Estimated by a model fitted to DFT

- ZnS (F-43m), Sb migration by the interstitial mechanism, zinc-blende, charge -1: estimated r2SCAN meta-GGA migration barrier 0.75 eV
- zircon-type HfSiO4 (#141), Au_i diffusion, doubly positive: ML-estimated r2SCAN meta-GGA migration barrier 0.54 eV
- 3C-SiC (#216), vacancy-assisted diffusion of substitutional Mo on Si sites, doubly negative: ML-estimated HSE06 hybrid DFT migration barrier 4.25 eV
- Ga2O3 (C2/m), N migration by the interstitial mechanism, β-phase, charge 0: ML-r2SCAN meta-GGA migration barrier 1.2 eV
- BAs (F-43m), Hf migration by the interstitial mechanism, zinc-blende, charge 0: ML-predicted HSE06 hybrid DFT migration barrier 2.01 eV
- AlAs (F-43m), Sn migration by the interstitial mechanism, zinc-blende, charge +1: estimated r2SCAN meta-GGA migration barrier 1.22 eV
- zinc-blende GaAs (#216), vacancy-assisted diffusion of substitutional I on As sites, singly positive: ML-predicted r2SCAN meta-GGA migration barrier 2.92 eV
- C (Fd-3m), Zr migration by the vacancy mechanism, diamond-cubic, on C's site, paired with a vacancy of C, charge 0: estimated HSE06 hybrid DFT migration barrier 9.5 eV
- zinc-blende ZnTe (#216), Ti_i diffusion, net charge 0: ML-estimated r2SCAN meta-GGA migration barrier 1.11 eV
- BeO (P63mc), N migration by the interstitial mechanism, wurtzite, charge +1: estimated r2SCAN meta-GGA migration barrier 2.16 eV
- SnO (P4/nmm), Br migration by the vacancy mechanism, tetragonal, on O's site, paired with a vacancy of O, charge +1: ML-estimated HSE06 hybrid DFT migration barrier 1.97 eV
- zinc-blende BN (#216), Cr_i diffusion, singly positive: surrogate r2SCAN meta-GGA migration barrier 1.99 eV
- rock-salt MgO (#225), vacancy-assisted diffusion of substitutional Ge on Mg sites, net charge 0: surrogate r2SCAN meta-GGA migration barrier 2.65 eV
- rutile TiO2 (#136), Ag_i diffusion, triply positive: ML-predicted r2SCAN meta-GGA migration barrier 0.79 eV
- fluorite-type CoSi2 (#225), vacancy-assisted diffusion of substitutional S on Si sites: ML-r2SCAN meta-GGA migration barrier 2.12 eV
- diamond-cubic Ge (#227), vacancy-assisted diffusion of substitutional Sb on Ge sites, singly negative: ML-r2SCAN meta-GGA migration barrier 1 eV
- GaSb (F-43m), Zr migration by the interstitial mechanism, zinc-blende, charge +1: ML-estimated r2SCAN meta-GGA migration barrier 1.69 eV
- tetragonal ZrO2 (#137), Lu_i diffusion, singly positive: ML-predicted r2SCAN meta-GGA migration barrier 1.96 eV
- Si (Fd-3m), Co migration by the vacancy mechanism, diamond-cubic, on Si's site, paired with a vacancy of Si, charge 0: ML-estimated HSE06 hybrid DFT migration barrier 1.21 eV
- MoS2 (P63/mmc), Sb migration by the interstitial mechanism, bulk 2H, charge +1: ML-predicted HSE06 hybrid DFT migration barrier 0.88 eV
- cuprite Cu2O (#224), N_i diffusion, singly positive: ML-estimated r2SCAN meta-GGA migration barrier 1.19 eV
- wurtzite GaN (#186), Sr_i diffusion, doubly positive: ML-estimated HSE06 hybrid DFT migration barrier 1.17 eV
- α-quartz SiO2 (#154), H_i diffusion, singly positive: ML-r2SCAN meta-GGA migration barrier 0.49 eV
- YF3 (Pnma), Ni migration by the interstitial mechanism, orthorhombic, charge +1: estimated r2SCAN meta-GGA migration barrier 1.24 eV